Estimates for ideal, clean interfaces

- perovskite Ti3AlC(100) on top of hexagonal NbSi2(0001): surrogate r2SCAN+rVV10 work of separation 4.1 J/m²
- Fm-3m SrTe(100) on Fm-3m SrS(100): surrogate r2SCAN+rVV10 work of separation 0.3 J/m²
- trigonal PtSe2(0001) on top of rhombohedral MgPSe3(0001): surrogate r2SCAN+rVV10 (remark: this method failed a lab check: work of separation) work of separation 0.3 J/m²
- rock-salt KF(100) on top of ferroelectric orthorhombic HfO2(110): surrogate r2SCAN+rVV10 work of separation 1.2 J/m²
- C15 HfMo2(111) on top of rock-salt PaN(100): surrogate r2SCAN+rVV10 work of separation 3.3 J/m²
- hexagonal YCu5(11-21) on top of tetragonal HfH2(101): surrogate r2SCAN+rVV10 work of separation 2.3 J/m²
- cubic CoSi(100) on top of cubic KHgF3(100): surrogate r2SCAN+rVV10 (remark: this method failed a lab check: work of separation) work of separation 2.5 J/m²
- P4132 Mo3Al2C(100) on Fm-3m TiC(100): surrogate r2SCAN+rVV10 work of separation 3.8 J/m²
- Pmmn Cu3Al(021) on F-43m SiGe(110): surrogate r2SCAN+rVV10 (remark: this method failed a lab check: work of separation) work of separation 2.2 J/m²
- tetragonal Hf2Ge(101) on top of hexagonal InGaO3(10-10): surrogate r2SCAN+rVV10 (remark: this method failed a lab check: work of separation) work of separation 2.6 J/m²
- Fm-3m Al(111) on Cmc21 BaZnF4(110): surrogate r2SCAN+rVV10 (remark: this method failed a lab check: work of separation) work of separation 0.8 J/m²
- Al(111)/MgAl2O4(001) interface: surrogate r2SCAN+rVV10 (remark: this method failed a lab check: a work of adhesion's change between two substrates) work of separation 0.5 J/m²
- hexagonal Ru2B3(10-10) on top of orthorhombic RbO(001): surrogate r2SCAN+rVV10 (remark: this method failed a lab check: work of separation) work of separation 0.5 J/m²
- Pnma NiSi(011) on Pm-3m ScPt3(100): surrogate r2SCAN+rVV10 work of separation 4.1 J/m²
- monoclinic ZnV2O6(001) on top of orthorhombic AlTaO4(010): surrogate r2SCAN+rVV10 work of separation 1.6 J/m²
- trirutile MgSb2O6(101) on top of monoclinic AlWO4(20-1): surrogate r2SCAN+rVV10 work of separation 0.6 J/m²
- Ga(010)/V2C(111) interface: surrogate r2SCAN+rVV10 (remark: this method has passed no lab check, and failed one on pairs that react) work of separation 3.1 J/m²
- cubic Ir(111) on top of hexagonal SrCuAs(10-10): surrogate r2SCAN+rVV10 (remark: this method failed a lab check: work of separation) work of separation 2 J/m²
- P-3m1 MgBr2(0001) on Pa-3 MgSe2(110): surrogate r2SCAN+rVV10 work of separation 0.2 J/m²
- Zn(0001)/Nb2O5(110) interface: surrogate r2SCAN+rVV10 (remark: this method failed a lab check: a work of adhesion's change between two substrates) work of separation 0.7 J/m²
- hexagonal MoC(10-10) on top of tetragonal Nb5Se4(110): surrogate r2SCAN+rVV10 work of separation 2.1 J/m²
- Os(0001)/CaSnO3(001) interface: surrogate r2SCAN+rVV10 (remark: this method failed a lab check: a work of adhesion's change between two substrates) work of separation 2.1 J/m²
- cubic ScAuSn(100) on top of anti-Ruddlesden-Popper Ca4P2O(001): surrogate r2SCAN+rVV10 work of separation 1.6 J/m²
- cubic ZrN(100) on top of monoclinic Ba3P14(010): surrogate r2SCAN+rVV10 (remark: this method failed a lab check: work of separation) work of separation 0.9 J/m²
- hexagonal Mn5Ge3(10-10) on top of orthorhombic Mo2C(010): surrogate r2SCAN+rVV10 work of separation 3.4 J/m²
- Ce(001)/B-terminated MgB2(10−14) interface: surrogate r2SCAN+rVV10 (remark: this method has passed no lab check, and failed one on pairs that react) work of separation 2.6 J/m²
- rhombohedral Sb(0001) on top of cubic HoTe(100): surrogate r2SCAN+rVV10 work of separation 0.6 J/m²
- bcc W(100) on top of rhombohedral Y2C(10-14): surrogate r2SCAN+rVV10 work of separation 3.3 J/m²
- C49 ZrSi2(010) on top of tetragonal HfSiS(001): surrogate r2SCAN+rVV10 work of separation 2.5 J/m²
- Pm-3m LuMg(100) on P4/mbm YB4(001): surrogate r2SCAN+rVV10 work of separation 6.1 J/m²
- Bi(0001) on B-ended TiB2(0001) (aluminium diboride structure): surrogate r2SCAN+rVV10 (remark: this method has passed no lab check, and failed one on pairs that react) work of separation 1.4 J/m²
- Pa-3 CuS2(100) on I-4 Cu2ZnGeTe4(001): surrogate r2SCAN+rVV10 (remark: this method failed a lab check: work of separation) work of separation 0.7 J/m²